Estimates for ideal, clean interfaces

At the ML-predicted r2SCAN+rVV10 level, KMgH3 (100)/Cu3TaS4 (100) shows an ideal work of separation (W_sep) of 0.8 J/m2.

According to ML-predicted r2SCAN+rVV10, RbF (100)/CuPN2 (101) has an ideal work of separation (W_sep) of 0.7 J/m2.